Compound; Space group; System; Theory; Remark; Result
CaAl2Si2O8; P-1; N on O's site; ML-HSE; further charges may be stable; transition level above valence band (0/-1) 3.3 eV
SrMg3Zn12S16; I-43m; nitrogen at the sulfur position, in the growth environment that most promotes this defect; ML-r2SCAN with HSE06 band edges; further charges may be stable; formation energy with Fermi level in mid gap 1.8 eV
NaHoSe2; R-3m; (0001) facet, from the bulk band edges; ML-HSE; 4f levels left out; ionization potential 3.5 eV
NiPt3O6; Cmmm; -; ML-r2SCAN+U and HSE06; -; electronic permittivity 9